{"formula": "a-Si-Mg-O-N (cation ratio Si:Mg = 88:12, N/(N+O) = 0.4)", "xc": "ML-r2SCAN+rVV10", "remark": "a learned potential made the glass", "mass density ρ_m [g/cm^3]": 2.70}
{"formula": "ScCu2Ga/diamond(110) interface", "xc": "ML-r2SCAN with HSE06 band edges", "remark": "this method failed a lab check", "electron Schottky barrier [eV]": 4.29}
{"formula": "Tl3Mg2SnF9", "sg": "P-3m1", "case": "(0001) surface, from the bulk band edges", "xc": "ML-r2SCAN", "VBM depth below vacuum [eV]": 5.16}
{"formula": "Fe–Mo–B amorphous alloy (63 at.% Fe, 24 at.% Mo and 13 at.% B)", "xc": "ML-r2SCAN", "remark": "a learned potential made the glass", "ΔE_f [eV atom⁻¹]": 0.16}
{"formula": "amorphous N79H12Si9 at 2.399 g/cm³", "xc": "ML-r2SCAN+rVV10", "remark": "a learned potential made the glass", "Young's modulus E [GPa]": 160}
{"formula": "cubic SnF3(100) with a trigonal GaPO4(0001) overlayer", "xc": "ML-r2SCAN+rVV10 with HSE06 band edges", "ΔE_v (film relative to the substrate) [eV]": -1.38}
{"formula": "Bi(0001) on ThO2(110) (fluorite structure)", "xc": "ML-r2SCAN+rVV10", "remark": "this method failed a lab check", "interfacial work of separation [J/m²]": 0.39}
{"formula": "I1 Na2 Nb1 O7", "sg": "Imma", "xc": "ML-r2SCAN", "remark": "without LO-TO splitting", "ω_max(Γ) [1/cm]": 899}
{"formula": "NiAs2/CdZnTe2(001) interface", "xc": "ML-r2SCAN with HSE06 band edges", "remark": "this method failed a lab check", "electron Schottky barrier [eV]": 0.89}
{"formula": "C1 Mo3 Ta3", "sg": "P4/nmm", "xc": "ML-r2SCAN, quasi-harmonic to first order", "average linear CTE at 300 K (r2SCAN) [ppm/°C]": 5.1}
{"formula": "SrEr2CoO5", "sg": "Pnma", "case": "(100) surface, from the bulk band edges", "xc": "ML-HSE06", "remark": "4f levels left out", "VBM depth below vacuum [eV]": 4.91}
{"formula": "film of largely disordered CaCd on amorphous HfO2", "xc": "ML-r2SCAN", "remark": "a learned potential made the glass; this method failed a lab check", "effective work function [eV]": 3.31}
{"formula": "F6 Sb1 Sr1", "sg": "P-1", "xc": "ML-r2SCAN", "remark": "without LO-TO splitting", "ω_max(Γ) [1/cm]": 540}
{"formula": "Ag3 Au4 In1 Pd4 Sc4", "sg": "Pn-3m", "xc": "ML-r2SCAN+rVV10", "estimated bandgap [eV]": 0.00}
{"formula": "Ba1 Br3 H3 O1", "sg": "Pnma", "case": "(010) face, from the bulk band edges", "xc": "ML-HSE06", "VBM depth below vacuum [eV]": 7.41}
{"formula": "Ba2 In1 Rh2 Sr1 Ti2", "sg": "P-62m", "xc": "ML-r2SCAN", "ω_p [eV]": 2.26}